Surrogate-model predictions

monoclinic HfO2, Be in place of one Hf atom next to Si replacing a Hf atom by ML-HSE06 (remark: shallow levels aren't counted) -> E(0/-2) − E_VBM 1.62 eV
α-quartz SiO2, P on Si's site next to interstitial H by ML-predicted HSE06 -> Fermi-level-dependent binding energy at mid-gap -0.01 eV
bixbyite In2O3, Mo substituting for In paired with a Co atom at an interstitial site by ML-predicted HSE06 (remark: shallow levels aren't counted) -> transition level for +5/+4 relative to the VBM 0.88 eV
wurtzite GaN, As on N's site next to interstitial F by surrogate HSE06 (remark: shallow levels aren't counted) -> +2/+1 transition level relative to the CBM (downward) 2.59 eV